crystal, space group, method, Abbe's number
CaBr2F8, No. 97, ML-r2SCAN+rVV10 shifted to the HSE06 gap, 35.5
K14Rb16Ga2Te7Se10, No. 2, ML-r2SCAN+rVV10 shifted to the HSE06 gap, 9.0
N19H16ClTl, No. 8, ML-r2SCAN+rVV10 shifted to the HSE06 gap, 22.0
Y3In5Se12, Ia-3d, ML-r2SCAN shifted to the HSE06 gap, 7.4
KBaBiO4, No. 129, ML-r2SCAN shifted to the HSE06 gap + SOC, 10.9
Rb2BaNiF6, No. 225, ML-r2SCAN+U shifted to the HSE06 gap, 77
Mg7SnS8, Cmmm, ML-r2SCAN+rVV10 shifted to the HSE06 gap, 11.9
SrAs2O4, C2, ML-r2SCAN+rVV10 shifted to the HSE06 gap, 33.7